Machine-learning estimates, not calculations

## monoclinic hafnium(IV) oxide in P2_1/c, monoclinic, La-Be pair (La_Hf–Be_i)
ML-predicted hybrid DFT (HSE06) results
remark: shallow levels aren't counted
transition level above valence band (-1/-3): 5.66 eV